Compound; Space group; Case; Method; Remark; Result
Mg4B4S5O5; Pm; -; ML-HSE06; -; predicted band gap 4.03 eV
non-crystalline Si:H (24 at.% H, mass density 2.284 g cm⁻³); -; -; ML-r²SCAN; a learned potential made the glass; static dielectric constant 14.8
ScNi2 on CdZnTe2(110); -; -; ML-r²SCAN; -; interface energy 0.40 J/m²
Pt2Ga3; P-3m1; (01-13) surface; ML-r²SCAN; -; surface energy 0.94 J/m²
CdH2; Cmce, #64; -; ML-HSE06; -; predicted band gap 2.03 eV
Zr3Mo; P4/mmm; (110) surface; ML-r²SCAN; -; work function 4.10 eV
bilayer RhNiTe4; -; -; ML-r²SCAN+rVV10; this method failed a lab check; work of separation 0.743 J/m²
BeAl2C5; I212121, #24; -; ML-r²SCAN; -; electronic permittivity 7.53
TiCrSi(010); Pnma, #62; -; ML-r²SCAN; -; work function 4.28 eV
Ta15Sn13; Immm, #71; -; ML-r²SCAN; -; formation energy -0.04 eV per atom
CaFe/Al2O3; -; -; ML-r²SCAN; "a learned potential made the glass; this method failed a lab check"; effective work function 3.28 eV
Cs2O(TeO3)2; Pba2, #32; -; ML-r²SCAN+rVV10; -; electron effective mass 0.57 electron masses